Q: What does ML-DFT (r2SCAN) give for ordered MnGa₀.₅Al₀.₅ (I4/mmm)?
A: The cohesive energy per atom is 3.50 eV atom⁻¹.